Fe16Co3O19 (R-3) was studied in ML-DFT-HSE06, where its magnetic moment per atom equals 0.295 μ_B/atom. Within ML-DFT-r2SCAN, RhTi2Al4 (R-3m) is found to have an interband imaginary permittivity ε″ at 1 eV of 35.0. LaRh2GaAs (P4/nmm) was studied in ML-DFT-r2SCAN, where its interband imaginary permittivity ε″ at 5 eV equals 7.71. Within ML-r2SCAN+U shifted to the HSE06 gap, Li2FeGd(P2O7)2 (P1) is found to have an ideal solar cell efficiency for a 0.5 μm thick absorber with direct absorption only of 0.1 %. Within ML-r2SCAN+rVV10, Y2PtRh4 (P21/m) is found to have a DOS at the Fermi level (SOC included) of 0.630 per eV per atom. C11H12O7S (P21/m) was studied in ML-r2SCAN+SOC, where its electronic band gap at the r2SCAN+SOC level equals 3.61 eV. Within ML-r2SCAN+rVV10, AgMg(110) on HfSi2(111) (C49 structure) (remark: this method failed a lab check) is found to have an interfacial work of adhesion (bounded above by 2γ of the metal) of 1.79 J m-2. La3AsMg2O8 (P4mm) was studied in ML-r2SCAN shifted to the HSE06 gap, where its refractive index perpendicular to the c axis at 589 nm equals 2.08.